# Approximate values from a learned model for possibly hypothetical materials

[ML-HSE] C12H10ZnN8 [P-1]: estimated bandgap energy = 4.73 eV
[ML-HSE] Na2ZnSiTe4 [Pna21]: estimated bandgap energy = 2.23 eV
[ML-HSE] GaOCl [Pca21]: estimated bandgap energy = 4.46 eV
[ML-HSE] CaZnOSe [P63mc]: estimated bandgap energy = 3.34 eV
[ML-HSE] Cs2ZrV2O8 [P-3]: estimated bandgap energy = 5.02 eV
[ML-HSE] C19H14NOPS [P-1]: estimated bandgap energy = 3.58 eV
[ML-HSE] Si6Se [Pmma]: estimated bandgap energy = 0.63 eV
[ML-HSE] Y6Nb3BiSe10 [P-3m1]: estimated bandgap energy = 0.16 eV
[ML-G0W0 with spin-orbit coupling] CaScF5 [C2/c]: estimated bandgap energy = 11.24 eV
[ML-HSE] Ti9Sb3P [Ama2]: estimated bandgap energy = 0.00 eV
[ML-HSE] Sc6SnGe2O15 [Fdd2]: estimated bandgap energy = 5.23 eV
[ML-HSE] Tl2I3F3 [Cm]: estimated bandgap energy = 1.44 eV